# Predictions of a model fitted to DFT for possibly hypothetical materials

We ran ML-r2SCAN and PBEsol+U on CuOPb [C2/m, No. 12] and found that its static permittivity is 18.